Read every value below as a machine-learned estimate of what the stated method would give, not as a calculation or measurement. Some random noise has been added.

Next is Ni(111) in contact with tetragonal zirconia-type ZrO2(001) across an interface containing an amount of Al equivalent to 0.20 ML (remark: this method failed a lab check: a work of adhesion's change between two substrates), where ML-estimated r²SCAN+rVV10 puts the relaxed work of separation at 1.66 J/m².
System: the zinc-niobium pair (Zn_Ge–Nb_Ge) in diamond-cubic Ge (Fd-3m, no. 227); functional: ML-estimated DFT-HSE06; binding energy (positive if they attract) (between neutral defects): 0.87 eV.
Result for an extra Sc atom between lattice sites at the junction of Al2O3 and Si3Ge(001) (remark: an idealized interface; a learned potential made the glass), ML-estimated DFT-r2SCAN level, interface segregation energy (referenced to the dopant inside the semiconductor, negative if the best interface site attracts it): -4.9 eV.
The value we adopt for the ML-estimated DFT-HSE06 binding energy of the complex (neutral pair from neutral constituents, positive if bound) of the Ba-O pair (Ba_Ge–Oᵢ) in zinc-blende SiGe (F4̄3m, #216, long-range-ordered alloy) is 1.65 eV.
For the Te_Ge substitutional defect at the interface between Au and Ge(110) (remark: an idealized interface), we find the ML-estimated DFT-r2SCAN bulk-to-interface segregation energy to be -2.2 eV.
Q: What is the ML-estimated DFT-HSE06 incremental interstitial binding energy for an extra Hf atom between lattice sites trapped by a vacancy decorated with three Mg on adjacent substitutional sites in α-Ge (remark: all defects neutral)? A: 2.4 eV.
For a nearest-neighbor Hf$_{\mathrm{Si}}$–Br$_{\mathrm{Si}}$ pair in silicon, the binding energy of the complex for neutral defects (positive if bound) at the ML-estimated DFT-HSE06 level of theory is 2.2 eV.
We consider a defect pair of a tantalum-for-scandium substitution and interstitial gold (Ta_Sc–Au_i) in C-type scandia, for which the ML-estimated DFT-HSE06 binding energy E_b (energy cost of separating the pair) for neutral pair from neutral constituents is 2.9 eV.
For a system consisting of a vacancy whose nearest neighbours include three P in diamond-cubic germanium after capturing an interstitial O atom, the ML-estimated DFT-HSE06 interstitial trapping energy (energy before capture minus energy after, neutral charge states throughout) is 1.4 eV.
Applied to the O-S pair (O_i–S_i) in diamond cubic Si, ML-estimated DFT-HSE06 gives the Eb (neutral pair from neutral constituents, isolated defects minus complex) as 0.7 eV.
The ML-estimated DFT-HSE06 value of the binding energy (positive if they attract) (between neutral defects) for the Ni–Al complex (Ni_Si–Al_i) in Si-I is 2.73 eV.
Based on ML-estimated DFT-r2SCAN, the solute segregation energy (energy with the dopant at its preferred interface site less that with it in the semiconductor) for substitutional Mg at the junction of TaGe2 and Ge(111) (remark: an idealized interface) is estimated at -1.89 eV.
The ML-estimated DFT-HSE06 prediction for the binding energy (positive if they attract) (between neutral defects) of H_i-O_Ge in zinc blende Si0.5Ge0.5 (ordered mixed crystal) is 2.2 eV.
The ML-estimated DFT-HSE06 data give the association energy (neutral pair from neutral constituents, energy cost of separating the pair) for S at a substitutional site next to Mo at a substitutional site (S_Si–Mo_Si) in Si as 2.1 eV.
If you need the relaxed work of separation for Ni(111) on α-silicon nitride-type Si3N4(0001) with 3.9 Cl atoms per square nanometre between them (remark: this method failed its lab check), ML-estimated r²SCAN+rVV10 gives about 0.55 J/m².
